MoB(112)–Ni(111) interface; ML-r2SCAN+rVV10 (remark: this method failed a lab check); W<sub>sep</sub> 4.51 J/m^2
polar orthorhombic hafnia-type ZrO<sub>2</sub>(210)–K(110) interface; ML-r2SCAN+rVV10 (remark: this method failed a lab check); W<sub>sep</sub> 0.69 J/m^2
graphite-type C(0001)–In(101) interface; ML-r2SCAN+rVV10 (remark: this method failed a lab check); W<sub>sep</sub> 0.38 J/m^2
PtSi(210)–Ni(111) interface; ML-r2SCAN+rVV10 (remark: this method failed a lab check); W<sub>sep</sub> 3.28 J/m^2
NbN(110)–CuZn(110) interface; ML-r2SCAN+rVV10 (remark: this method failed a lab check); W<sub>sep</sub> 2.73 J/m^2
BaO-terminated BaSnO<sub>3</sub>(001)–Pt<sub>3</sub>Sn(111) interface; ML-r2SCAN+rVV10 (remark: this method failed a lab check); W<sub>sep</sub> 0.87 J/m^2
PbWO<sub>4</sub>(101)–Mo(110) interface; ML-r2SCAN+rVV10 (remark: this method failed a lab check); W<sub>sep</sub> 1.06 J/m^2
Nb<sub>2</sub>C(01−11)–Al<sub>3</sub>Sc(111) interface; ML-r2SCAN+rVV10 (remark: this method failed a lab check); W<sub>sep</sub> 3.05 J/m^2
Mo(110) on O-ended PdCoO2(0001) (delafossite structure); ML-r2SCAN+rVV10 (remark: this method failed a lab check); W<sub>sep</sub> 4.39 J/m^2
Ti-terminated TiB<sub>2</sub>(0001)–TiAl(101) interface; ML-r2SCAN+rVV10 (remark: this method failed a lab check); W<sub>sep</sub> 4.39 J/m^2
LaScO<sub>3</sub>(100)–W(110) interface; ML-r2SCAN+rVV10 (remark: this method failed a lab check); W<sub>sep</sub> 2.02 J/m^2
Mo(110) on MgAl2O4(001) (spinel structure); ML-r2SCAN+rVV10 (remark: this method failed a lab check); W<sub>sep</sub> 1.01 J/m^2
MoN-terminated MoN(11−20)–Pt(111) interface; ML-r2SCAN+rVV10 (remark: this method failed a lab check); W<sub>sep</sub> 3.78 J/m^2
CuAu(101) on YB6(111) (calcium hexaboride structure); ML-r2SCAN+rVV10 (remark: this method failed a lab check); W<sub>sep</sub> 1.85 J/m^2
HfN(001)–Zr(0001) interface; ML-r2SCAN+rVV10 (remark: this method failed a lab check); W<sub>sep</sub> 3.20 J/m^2
corundum-type In<sub>2</sub>O<sub>3</sub>(01−12)–Na(110) interface; ML-r2SCAN+rVV10 (remark: this method failed a lab check); W<sub>sep</sub> 1.57 J/m^2
MgAl<sub>2</sub>O<sub>4</sub>(001)–La(111) interface; ML-r2SCAN+rVV10 (remark: this method failed a lab check); W<sub>sep</sub> 0.94 J/m^2
PbO(001)–La(111) interface; ML-r2SCAN+rVV10 (remark: this method failed a lab check); W<sub>sep</sub> 0.78 J/m^2
LaAlO<sub>3</sub>(10−14)–Bi(0001) interface; ML-r2SCAN+rVV10 (remark: this method failed a lab check); W<sub>sep</sub> 0.39 J/m^2
CuAu(101) on Sc-ended ScB2(11−21) (aluminium diboride structure); ML-r2SCAN+rVV10 (remark: this method failed a lab check); W<sub>sep</sub> 2.48 J/m^2
MgO(110)–CuPd(110) interface; ML-r2SCAN+rVV10 (remark: this method failed a lab check); W<sub>sep</sub> 1.93 J/m^2
YB<sub>6</sub>(111)–Nb(110) interface; ML-r2SCAN+rVV10 (remark: this method failed a lab check); W<sub>sep</sub> 3.39 J/m^2
CaF<sub>2</sub>(111)–Fe(110) interface; ML-r2SCAN+rVV10 (remark: this method failed a lab check); W<sub>sep</sub> 0.55 J/m^2
W<sub>5</sub>Si<sub>3</sub>(101)–Bi(0001) interface; ML-r2SCAN+rVV10 (remark: this method failed a lab check); W<sub>sep</sub> 1.45 J/m^2